Predictions of a model fitted to DFT for real and hypothetical materials

When the (02-21) surface of MnSc2TiO6 (space group R3) is calculated with ML-r2SCAN+U, the E$_{surf}$ is 1.36 J/m².
When amorphous Si41P36Ti17B6 oxide is calculated with ML-r2SCAN+rVV10 (remark: a learned potential made the glass), the energy of formation is -2.74 eV per atom.
We ran ML-r2SCAN+rVV10 with HSE06 band edges on wurtzite-type AlN(11−20) covered by Sn(100) and found that its Φ$_{Bn}$ is 2.65 eV.
When Sr$_{2}$Nb$_{2}$O$_{7}$ (space group P2$_{1}$/c) is calculated with ML-r2SCAN meta-GGA, the low-frequency dielectric constant is 32.0.
We ran ML-r2SCAN meta-GGA on Mg2Ni2SnSb (space group R3m) and found that its incompressibility is 91 GPa.
We ran ML-r2SCAN meta-GGA on NbNi on amorphous HfSiO4 (remark: a learned potential made the glass; this method failed a lab check) and found that its Φ$_{m}$,eff is 4.20 eV.
When the K$_{2}$Sc$_{2}$Bi$_{2}$Se (001) surface (space group I4/mmm) is calculated with ML-r2SCAN meta-GGA, the work function is 2.20 eV.
We ran ML-BEEF-vdW, on RPBE's structures on the (110) surface of AcPtB (space group P213) and found that its CO adsorption energy (BEEF-vdW) is -1.50 eV.
We ran ML-r2SCAN meta-GGA on the Ag host with Ba solute at T = 400 K and found that its GB segregation free energy is -1.46 eV.
When LiScP8 (space group P-1) is calculated with ML-r2SCAN meta-GGA, the incompressibility is 55 GPa.
When ScGa3 on GaN(0001) is calculated with ML-r2SCAN with HSE06 band edges (remark: this method failed a lab check), the Φ$_{Bn}$ is 0.87 eV.
We ran ML-HSE06 with spin–orbit coupling on the In$_{0.125}$Al$_{0.3125}$Ga$_{0.5625}$N/GaN interface on AlN(0001) (remark: this method failed a lab check) and found that its electron barrier from the first layer into the second layer is 0.08 eV.
When the WAg$_{2}$ (10-11) surface (space group P6/mmm) is calculated with ML-r2SCAN meta-GGA, the work function is 4.52 eV.
When Nb$_{2}$CP (space group P6$_{3}$/mmc) is calculated with ML-r2SCAN meta-GGA, the room-temperature resistivity is 17.5 μΩ cm.
We ran ML-r2SCAN+rVV10 on Sr$_{7}$La$_{7}$Al$_{7}$GeS$_{30}$ (space group P-1) and found that its isotopically pure average lattice thermal conductivity at 300 K (r2SCAN, BTE) is 0.97 W m⁻¹ K⁻¹.
We ran ML-r2SCAN meta-GGA on Ta$_{4}$ZnSiC$_{2}$ (space group Fm-3m) (remark: without LO-TO splitting) and found that its top zone-centre optical mode is 668 cm^-1.
When CsInB$_{2}$N$_{2}$ (space group P-6m2) is calculated with ML-GGA-PBEsol, the room-temperature resistivity is 15.2 μΩ cm.
We ran an ML model of a dielectric-dependent hybrid with spin–orbit coupling on the NaTa$_{0.25}$Sb$_{0.75}$O$_{3}$/La$_{0.5}$Y$_{0.5}$ScO$_{3}$ interface on SrHf$_{0.25}$Ti$_{0.75}$O$_{3}$(001) (remark: this method failed a lab check) and found that its electron barrier from the first layer into the second layer is 3.06 eV.
When SrMg$_{2}$N$_{2}$(10-11) grown on Gd$_{2}$Sn$_{2}$O$_{7}$(110) is calculated with ML-r2SCAN+rVV10 with HSE06 band edges (remark: 4f levels left out), the hole barrier from the film into the substrate is 2.51 eV.
We ran ML-r2SCAN meta-GGA on the (11-2) surface of Hf6Ge (space group Cm) and found that its work function is 3.92 eV.
We ran ML-r2SCAN meta-GGA on La in Co at 600 K and found that its GB segregation free energy is -1.98 eV.
We ran ML-HSE06 hybrid DFT on Cs$_{2}$CuF$_{8}$ (space group C2/m) and found that its predicted bandgap energy is 2.18 eV.
When CoGaF$_{5}$ (space group C2/c) is calculated with ML-r2SCAN+U (remark: without LO-TO splitting), the top zone-centre optical mode is 631 cm^-1.
We ran ML-HSE06 hybrid DFT on melt-quenched amorphous Te-Ge-S-Al-Se (15 at.% Ge, 13 at.% S, 11 at.% Al and 11 at.% Se, balance Te) (remark: a learned potential made the glass) and found that its predicted E$_{g}$ excluding tail states is 1.53 eV.